| Crystal | Method | Remark | Electron barrier [eV] |
|---|---|---|---|
| Si(001)–NiP3 interface, with segregated Ge | ML-r2SCAN with HSE06 band edges | this method failed a lab check | 0.29 |
| SiGe(001)–LaS interface | ML-r2SCAN with HSE06 band edges | this method failed a lab check | 0.76 |
| ZrCu5 on GaN(10-10) | ML-r2SCAN with HSE06 band edges | this method failed a lab check | 0.66 |
| 6H-SiC(000-1)–Nb3Ga interface | ML-r2SCAN with HSE06 band edges | this method failed a lab check | 1.26 |
| HfGe2 on 3C-SiC(110) | ML-r2SCAN with HSE06 band edges | this method failed a lab check | 0.58 |
| InAlP2(001)–ZrAg interface | ML-r2SCAN with HSE06 band edges | this method failed a lab check | 0.93 |
| ZnO(0001)–NiBi2 interface | ML-r2SCAN with HSE06 band edges | this method failed a lab check | -0.48 |
| InGaAs2(001)–PtSn interface | ML-r2SCAN with HSE06 band edges | this method failed a lab check | 0.03 |
| SiGe(110)–RuO2 interface | ML-r2SCAN with HSE06 band edges | this method failed a lab check | 0.64 |
| N-terminated diamond(111)–Pb interface | ML-r2SCAN with HSE06 band edges | this method failed a lab check | 0.51 |
| AlN(0001)–CaGe2 interface | ML-r2SCAN with HSE06 band edges | this method failed a lab check | 2.08 |
| 3C-SiC(001)–Ni3Si interface | ML-r2SCAN with HSE06 band edges | this method failed a lab check | 0.64 |
| BeTe(110)–TiRu interface | ML-r2SCAN with HSE06 band edges | this method failed a lab check | 1.58 |
| Be4B on Si(111) | ML-r2SCAN with HSE06 band edges | this method failed a lab check | 0.45 |
| diamond(110)–Ni3Sn4 interface | ML-r2SCAN with HSE06 band edges | this method failed a lab check | 4.22 |
| Au3In on CdZnTe2(110) | ML-r2SCAN with HSE06 band edges | this method failed a lab check | 0.71 |
| 6H-SiC(0001)–V5Si3 interface | ML-r2SCAN with HSE06 band edges | this method failed a lab check | 1.00 |
| InAlP2(110)–Nb3Pt interface | ML-r2SCAN with HSE06 band edges | this method failed a lab check | 0.96 |
| GaSb(110)–YIr interface | ML-r2SCAN with HSE06 band edges | this method failed a lab check | 0.23 |
| ZnTe(001)–YGa2 interface | ML-r2SCAN with HSE06 band edges | this method failed a lab check | 0.97 |
| Pt3In on CdTe(110) | ML-r2SCAN with HSE06 band edges | this method failed a lab check | 0.24 |
| 6H-SiC(000-1)–NbIr3 interface | ML-r2SCAN with HSE06 band edges | this method failed a lab check | 0.92 |
| AlSb(001)–Ni5Ga3 interface | ML-r2SCAN with HSE06 band edges | this method failed a lab check | 0.97 |
| Si(111)–PtAl2 interface, with segregated P | ML-r2SCAN with HSE06 band edges | this method failed a lab check | 0.53 |
| TiAl2 on InAs(001) | ML-r2SCAN with HSE06 band edges | this method failed a lab check | -0.46 |
| GaSb(001)–YIr2 interface | ML-r2SCAN with HSE06 band edges | this method failed a lab check | 0.22 |
| ReB2 on InGaP2(001) | ML-r2SCAN with HSE06 band edges | this method failed a lab check | 0.73 |
| YGe on 4H-SiC(0001) | ML-r2SCAN with HSE06 band edges | this method failed a lab check | 1.15 |
| ZnS(110)–Hf2Pd interface | ML-r2SCAN with HSE06 band edges | this method failed a lab check | 1.00 |
| F-terminated diamond(001)–Ni3Si interface | ML-r2SCAN with HSE06 band edges | this method failed a lab check | 1.62 |
| AlN(000-1)–Zr3Si2 interface | ML-r2SCAN with HSE06 band edges | this method failed a lab check | 2.37 |
| 6H-SiC(0001)–HfRh3 interface | ML-r2SCAN with HSE06 band edges | this method failed a lab check | 1.22 |